Properties predicted by machine learning (not simulated directly):

Calculations on monoclinic Li$_{2}$RuNbO$_{6}$ in P2/c, #13 with ML-DFT-PBEsol (remark: without LO-TO splitting) yield a highest phonon wavenumber at q = 0 (without LO–TO splitting) of 808 cm-1. With ML-r²SCAN with HSE06's shift, we obtain for glassy Ge$_{0.07}$Te$_{0.36}$Se$_{0.57}$ (remark: a learned potential made the glass; this method failed a lab check) an estimated optical band gap (Tauc) of 0.89 eV.